Estimates, from a fitted model

# ML-estimated volume per atom [Å³ per atom]; ML-estimated formation enthalpy [eV/atom]; ML-estimated T_m [K]; ML-estimated bulk modulus [GPa]; ML-estimated Debye temperature [K]
lanthanum silver telluride LaAgTe₂: 30 -1.18 1400 44.5 190
SrGa₄Au₂ intermetallic: 19.8 -0.43 960 82 230
DySiAs: 20 -0.99 1800 93 340
Er₄I₃O₁₀F₆ [C2/c, No. 15]: 14.1 -2.67 1300 75 290
gallium rhenium germanide Ga₀.₁₈Re₃Ge₆.₈₂: 15.5 -0.04 1600 175 430
H₅C₇ICl₂O₂: 14.0 -0.19 440 9.7 200
copper nickel fluoride Cu₅Ni₂F₁₄: 11.4 -1.99 1100 84 380
C₆H₄N₃Se₂Br₀.₀₆S₁.₉₄: 14.1 0.18 530 11.6 220
niobium praseodymium molybdenum oxide NbPrMo₂O₈: 12.4 -2.68 1800 141 450
IPtTe2 [P21/c]: 29 -0.25 980 44.8 160
TeH₄C₉S₂O: 14.2 0.09 610 11.1 210
Ba₂As₀.₈₄Bi₁.₁₆Se₅: 30 -1.18 1200 37.8 190
TaCo1.96Pd0.04: 12.8 -0.21 1900 246 390
B₇H₄FeN₃Se₂S₂: 14.5 -0.46 830 20.9 300
Er2MgCuO5: 11.8 -3.05 2100 148 440
H₈C₂SeS₂I₂N₄: 15.5 -0.09 460 10.9 180
osmium arsenide OsAs₃: 18.1 -0.33 1600 150 370
Mg₃SNb₂Pb₃O₁₄: 14.0 -2.31 1400 67 330
Sr2K2GeO5 [C2/m]: 16.9 -2.49 1600 61 350
Sm₄MnMg intermetallic: 29 -0.08 1000 42.8 190
P₁₃Ru₄S₂O₁₂ [P1̄, No. 2]: 15.7 -1.41 1200 61 420
molybdenum arsenide Mo₃As: 15.3 -0.19 1900 236 400
strontium yttrium cobalt oxide SrY₂CoO₅: 13.1 -3.13 2200 136 430
Ga₂B₅Cl₂₁ [P4₁2₁2, No. 92]: 27 -1.21 260 7.5 160